Surrogate-model predictions

zinc-blende GaAs (F-43m), Sb occupying one Ga site adjacent to Sn on the Ga sublattice / estimated HSE06 (remark: shallow levels aren't counted) / energy of the +2/+1 transition above the valence band top 1.28 eV
monoclinic ZrO2, C on Zr's site next to interstitial O / surrogate HSE06 (remark: shallow levels aren't counted) / ε(+1/0) above the valence band maximum 1.41 eV
hexagonal La₂O₃ (P3̄m1, #164), complex formed by Zn replacing La and vanadium in an interstitial position / surrogate HSE06 hybrid DFT (remark: shallow levels aren't counted) / (3−/4−) transition level above the valence band 5.2 eV
InGaZnO4 (P2/m), first-neighbour pair formed by Al at a site normally held by In and Be substituting for Zn, an ordered alloy / estimated HSE06 (remark: shallow levels aren't counted) / +1/0 charge-state transition energy above the VBM 0.39 eV
monoclinic HfO2, Lu_Hf-N_O pair / ML-estimated HSE06 (remark: shallow levels aren't counted) / ε(+4/+3) above the valence band maximum 0.73 eV
zincite (ZnO), 1NN complex of the C-on-O substitution with a vacancy left by a missing Zn atom / ML-predicted HSE06 (remark: shallow levels aren't counted) / +3/+2 thermodynamic level (from VBM) 1.15 eV
4H-SiC (P63mc), Sc atom occupying a C site beside As on the Si site / ML-estimated HSE06 (remark: shallow levels aren't counted) / transition level for +2/+1 relative to the VBM 0.69 eV
bixbyite In2O3 (Ia-3), complex of the Al_In substitutional defect and the Mo-on-In substitution at nearest-neighbour separation / ML-predicted HSE06 (remark: shallow levels aren't counted) / thermodynamic charge transition level (+2/+1) from the valence band 2.43 eV
wurtzite BeO, V_O-Fe_i pair / ML-estimated HSE06 (remark: shallow levels aren't counted) / ε(+4/+3) above the valence band maximum 1.85 eV
wurtzite AlN, V_Al-Cl_i pair / ML-predicted HSE06 (remark: shallow levels aren't counted) / location of ε(-2/-4) above the valence band edge 5.41 eV
anatase (TiO2), Na_Ti-Nb_Ti pair / estimated HSE06 (remark: shallow levels aren't counted) / ε(0/-2) referenced to the valence band edge 1.38 eV
zinc-blende BAs, interstitial manganese beside selenium replacing an arsenic atom / surrogate HSE06 (remark: shallow levels aren't counted) / thermodynamic charge transition level (0/-1) from the valence band 1.72 eV